Surrogate-model predictions

Calculations on the 1NN complex of interstitial Na with the Si_Al substitutional defect in α-Al2O3 in R-3c with ML-HSE06 yield a binding energy (Fermi level at mid-gap) of -0.34 eV.